ML estimates for possibly hypothetical materials (not simulated directly)

Rb3ScSi5O12(OH)2 (Cc) by ML-r2SCAN => mh* 13.9 m_e
Ge32Sr15S34Te19 glass by ML-r2SCAN+rVV10 (remark: a learned potential made the glass) => tensile modulus 27.9 GPa
HgSbSe2 (P21/c), (001) slab by ML-r2SCAN+rVV10 => E_vac − E_VBM 5.27 eV
P-3m1 TiS2(0001)/I4/mcm BaTe2(101) heterostructure by ML-r2SCAN+rVV10 with HSE06 band edges => VBO (TiS2 − BaTe2) -0.27 eV
double perovskite Sr2DyTaO6 by ML-r2SCANh => electronic dielectric constant 3.91
β-AlInxGa1−xO3 (x = 0.25)/β-Al1.25In0.5Ga0.25O3 interface on a (010) β-Al0.75In0.25GaO3 substrate by an ML model of a dielectric-dependent hybrid + SOC (remark: this method failed a lab check) => CBO (β-Al1.25In0.5Ga0.25O3 − β-AlIn0.25Ga0.75O3) -0.23 eV
Nb-terminated Nb2AlC(0001) (211 MAX structure) covered by Cu(111) by ML-r2SCAN+rVV10 (remark: this method failed a lab check) => work of separation W_sep 4.31 J m-2
PbCe2Si2S8 (Cc) by ML-r2SCAN and HSE06 => static dielectric constant ε0 17.6
ScZr2Sb (Cmcm), (130) surface by ML-r2SCAN => work function Φ 3.65 eV
Sr2MgSe3 (Cmcm) by ML-r2SCAN and r2SCAN+rVV10 => static dielectric constant ε0 11.2
Tc in the Cu matrix (T = 900 K) by ML-r2SCAN => grain boundary segregation free energy -0.29 eV
Ca5V5Br8F12 (P1) by ML-r2SCAN+U => estimated band gap 2.77 eV